formula; method; remark; Schottky barrier height for electrons [eV]
PdGa₅/GaAs(110) Schottky contact; ML-r2SCAN with HSE06 band edges; this method failed a lab check; 0.8
SrVO3 on AlN(0001); ML-r2SCAN with HSE06 band edges; this method failed a lab check; 2.9
Ta₃Sn/6H-SiC(0001̄) Schottky contact; ML-r2SCAN with HSE06 band edges; this method failed a lab check; 1.4
SrVO3 on Si(111), with segregated Ga; ML-r2SCAN with HSE06 band edges; this method failed a lab check; 0.6
BaGe/InGaP₂(110) Schottky contact; ML-r2SCAN with HSE06 band edges; this method failed a lab check; 0.7
CuZn/ZnO(101̄0) Schottky contact; ML-r2SCAN with HSE06 band edges; this method failed a lab check; 0.1
Au on SiGe(001); ML-r2SCAN with HSE06 band edges; this method failed a lab check; 0.8
PtPb₄/AlN(0001) Schottky contact; ML-r2SCAN with HSE06 band edges; this method failed a lab check; 2.4
PtSn₂/3C-SiC(001) Schottky contact; ML-r2SCAN with HSE06 band edges; this method failed a lab check; 0.6
ZrRuSi on 3C-SiC(110); ML-r2SCAN with HSE06 band edges; this method failed a lab check; 0.5
Nb3Ga on Ga2AsP(001); ML-r2SCAN with HSE06 band edges; this method failed a lab check; 1.0
HfCo2 on Si(001); ML-r2SCAN with HSE06 band edges; this method failed a lab check; 0.4
VRh₃/c-BN(001) Schottky contact; ML-r2SCAN with HSE06 band edges; this method failed a lab check; 3.5
Pt₂Te₃/4H-SiC(0001̄) Schottky contact; ML-r2SCAN with HSE06 band edges; this method failed a lab check; 1.5
TaV₂/CdSe(0001̄) Schottky contact; ML-r2SCAN with HSE06 band edges; this method failed a lab check; 0.2
VPd3 on β-Ga2O3(010); ML-r2SCAN with HSE06 band edges; this method failed a lab check; 0.5
ScCo on O-terminated diamond(111); ML-r2SCAN with HSE06 band edges; this method failed a lab check; 4.0
RhO₂/6H-SiC(0001̄) Schottky contact; ML-r2SCAN with HSE06 band edges; this method failed a lab check; 2.0
YRh₂/InGaP₂(110) Schottky contact; ML-r2SCAN with HSE06 band edges; this method failed a lab check; 0.7
ScNi/Si(111) Schottky contact; ML-r2SCAN with HSE06 band edges; this method failed a lab check; 0.2
In/diamond(111) Schottky contact; ML-r2SCAN with HSE06 band edges; this method failed a lab check; 4.1
FeAl on ZnO(10-10); ML-r2SCAN with HSE06 band edges; this method failed a lab check; -0.3
Pd₃P/Si(001) Schottky contact; ML-r2SCAN with HSE06 band edges; this method failed a lab check; 0.6
Pt3Sn on InGaP2(001); ML-r2SCAN with HSE06 band edges; this method failed a lab check; 0.9